{"compound": "silicon monotelluride (SiTe)", "space_group": "C2/m, no. 12", "system": "temp. 300 K", "method": "ML-r2SCAN+rVV10", "isotopically pure lattice thermal conductivity [W/mK]": 5.8}
{"compound": "Cr1 K1 O7 V2", "space_group": "P2/c, no. 13", "system": "temp. 300 K", "method": "ML-r2SCAN+U", "isotopically pure lattice thermal conductivity [W/mK]": 3.7}
{"compound": "LaF3", "space_group": "P-3c1", "system": "at 300 K", "method": "ML-DFT (r2SCAN)", "isotopically pure lattice thermal conductivity [W/mK]": 2.05}
{"compound": "lithium aluminum disulfide (LiAlS₂)", "space_group": "I4̄2d, no. 122", "method": "ML-DFT (r2SCAN)", "average lattice thermal conductivity κL at 300 K without isotope scattering (Boltzmann transport equation, r2SCAN) [W/mK]": 19.7}
{"compound": "Al1 Be1 Dy1 O6 Ti1", "space_group": "P2₁2₁2₁, no. 19", "system": "temperature: 300", "method": "ML-DFT (r2SCAN)", "average lattice thermal conductivity κL at 300 K without isotope scattering (Boltzmann transport equation, r2SCAN) [W/mK]": 6.7}
{"compound": "Ba5 In2 P14 Sr2", "space_group": "Pbam, no. 55", "method": "ML-DFT (r2SCAN)", "average lattice thermal conductivity κL at 300 K without isotope scattering (Boltzmann transport equation, r2SCAN) [W/mK]": 1.45}
{"compound": "K1 S1 Se1 Y1", "space_group": "R3m, no. 160", "system": "temp. 300 K", "method": "ML-DFT (r2SCAN)", "isotopically pure lattice thermal conductivity [W/mK]": 4.4}
{"compound": "Mo1 Pd1 Rb2 S4", "space_group": "P4̄2₁m, no. 113", "method": "ML-DFT (r2SCAN)", "average lattice thermal conductivity κL at 300 K without isotope scattering (Boltzmann transport equation, r2SCAN) [W/mK]": 0.71}
{"compound": "In4 Te5", "space_group": "I4₁md, no. 109", "system": "temp. 300 K", "method": "ML-r2SCAN+rVV10", "isotopically pure lattice thermal conductivity [W/mK]": 0.64}
{"compound": "Ba2LaTaO6", "space_group": "Pc", "system": "at 300 K", "method": "ML-DFT (r2SCAN)", "isotopically pure lattice thermal conductivity [W/mK]": 1.14}
{"compound": "NaSmNp4Se8", "space_group": "P21", "method": "ML-r2SCAN+rVV10", "average lattice thermal conductivity κL at 300 K without isotope scattering (Boltzmann transport equation, r2SCAN) [W/mK]": 1.33}
{"compound": "ordered Cs₀.₅Li₀.₅InCl₄", "space_group": "R3̄, no. 148", "system": "temp. 300 K", "method": "ML-r2SCAN+rVV10", "isotopically pure lattice thermal conductivity [W/mK]": 0.43}